Surrogate-model predictions

According to ML-predicted r²SCAN+rVV10, Pm-3m ScPd₃(110) grown on Fm-3m Ir(100) has a work of separation (WoS) of 4.39 J m⁻².
At the ML-predicted r²SCAN+rVV10 level, I4₁/amd TaBO₄(110) grown on Pnma GeSe(100) shows a work of separation (WoS) of 0.2 J m⁻².
At the ML-predicted r²SCAN+rVV10 level, P6₃/mmc AuSn(10-11) grown on Fm-3m SnF₃(100) (remark: this method failed a lab check: work of separation) shows a work of separation (WoS) of 0.33 J m⁻².
At the ML-predicted r²SCAN+rVV10 level, P6₃/mmc TaS₂(0001) grown on Fm-3m Co₂MnGa(110) shows a work of separation (WoS) of 1.7 J m⁻².
According to ML-predicted r²SCAN+rVV10, P6/mmm HfB₂(10-11) grown on F-43m ZnTe(110) (remark: this method failed a lab check: work of separation) has a work of separation (WoS) of 1.2 J m⁻².
According to ML-predicted r²SCAN+rVV10, Cu(001) on a BaO-terminated BaSnO₃(001) (cubic perovskite type) substrate (remark: this method failed a lab check: a work of adhesion's change between two substrates) has an interfacial cleavage energy of 0.77 J m⁻².
According to ML-predicted r²SCAN+rVV10, Fm-3m LaTe(100) grown on Pm-3m TmAu(100) has a work of separation (WoS) of 1.58 J m⁻².
At the ML-predicted r²SCAN+rVV10 level, Pm-3m ScAl₃(100) grown on I-4 ZnGa₂Se₄(001) (remark: this method failed a lab check: work of separation) shows a work of separation (WoS) of 1.66 J m⁻².
According to ML-predicted r²SCAN+rVV10, P2₁3 PdGa(100) grown on I4₁/amd Mo₂N(001) has a work of separation (WoS) of 2.51 J m⁻².
At the ML-predicted r²SCAN+rVV10 level, P-3m1 TiSe₂(0001) grown on R3m RbIO₃(11-20) (remark: this method failed a lab check: work of separation) shows a work of separation (WoS) of 0.25 J m⁻².
According to ML-predicted r²SCAN+rVV10, Pm-3m Ti₃InN(100) grown on Fdd2 Y₃Ge₅(001) has a work of separation (WoS) of 3.79 J m⁻².
According to ML-predicted r²SCAN+rVV10, Pm-3m Ti₃AlC(110) grown on Fm-3m TiN(100) has a work of separation (WoS) of 3.59 J m⁻².
At the ML-predicted r²SCAN+rVV10 level, R32 Ni3Se2(10-11) on Pbcn AlTaO4(010) (remark: this method failed a lab check: work of separation) shows a work of separation (WoS) of 0.49 J m⁻².
At the ML-predicted r²SCAN+rVV10 level, Fm-3m AcH₂(111) grown on Fm-3m Ir(111) shows a work of separation (WoS) of 3.39 J m⁻².
At the ML-predicted r²SCAN+rVV10 level, Pm-3m HfRu(111) grown on I4/mmm NbPd₃(101) shows a work of separation (WoS) of 5.3 J m⁻².
According to ML-predicted r²SCAN+rVV10, Zr(0001) on a BaF₂(111) (fluorite type) substrate (remark: this method failed a lab check: a work of adhesion's change between two substrates) has an interfacial cleavage energy of 0.86 J m⁻².
According to ML-predicted r²SCAN+rVV10, Fddd TiGe₂(111) grown on Cmcm HfSi₂(021) has a work of separation (WoS) of 1.93 J m⁻².
At the ML-predicted r²SCAN+rVV10 level, P6/mmm ZrB₂(11-20) grown on P-3m1 SrMg₂As₂(10-11) (remark: this method failed a lab check: work of separation) shows a work of separation (WoS) of 1.51 J m⁻².
At the ML-predicted r²SCAN+rVV10 level, Pm-3m TiTc(100) on F-43m GaAs(100) (remark: this method failed a lab check: work of separation) shows a work of separation (WoS) of 3.35 J m⁻².
At the ML-predicted r²SCAN+rVV10 level, P6/mmm SrPd₅(10-10) grown on Pnma SrTa₂O₆(100) (remark: this method failed a lab check: work of separation) shows a work of separation (WoS) of 1.24 J m⁻².
According to ML-predicted r²SCAN+rVV10, I4/mmm NbGa₃(101) grown on Fm-3m Mg₂Sn(110) (remark: this method failed a lab check: work of separation) has a work of separation (WoS) of 1.81 J m⁻².
According to ML-predicted r²SCAN+rVV10, R-3m Sb₂Te₂Se(0001) grown on P4/mmm K₂PdCl₄(100) has a work of separation (WoS) of 0.16 J m⁻².
According to ML-predicted r²SCAN+rVV10, Fm-3m Co₂FeAl(100) grown on P6/mmm CoSn(10-10) has a work of separation (WoS) of 3.19 J m⁻².
At the ML-predicted r²SCAN+rVV10 level, Pm-3m LaPb₃(100) grown on Fm-3m Ir(111) shows a work of separation (WoS) of 3.23 J m⁻².
At the ML-predicted r²SCAN+rVV10 level, Pm-3m MgPd(111) grown on Fm-3m ScS(100) shows a work of separation (WoS) of 1.79 J m⁻².
At the ML-predicted r²SCAN+rVV10 level, Fm-3m MgS(100) grown on Pnma SrSnO₃(101) shows a work of separation (WoS) of 0.96 J m⁻².
At the ML-predicted r²SCAN+rVV10 level, Pm-3m SrMg(111) on P63/mmc Pt2B(10-10) shows a work of separation (WoS) of 3.03 J m⁻².
According to ML-predicted r²SCAN+rVV10, P-6m2 MoC(11-20) grown on P-6m2 ZrTe(10-10) has a work of separation (WoS) of 1.28 J m⁻².
According to ML-predicted r²SCAN+rVV10, Pnma Nb₂C(100) grown on P-3m1 Pr₂O₂Se(01-11) (remark: this method failed a lab check: work of separation) has a work of separation (WoS) of 1.92 J m⁻².
At the ML-predicted r²SCAN+rVV10 level, Im-3m Nb(110) on Pm-3m Na3OCl(100) (remark: this method failed a lab check: work of separation) shows a work of separation (WoS) of 1.57 J m⁻².
According to ML-predicted r²SCAN+rVV10, I4mm Pb2ZrTiO6(100) [perovskite (110)] on P-43m Cu3TaSe4(110) has a work of separation (WoS) of 1.11 J m⁻².
At the ML-predicted r²SCAN+rVV10 level, Fm-3m ThN(111) grown on R3c LiNbO₃(11-20) (remark: this method failed a lab check: work of separation) shows a work of separation (WoS) of 2.7 J m⁻².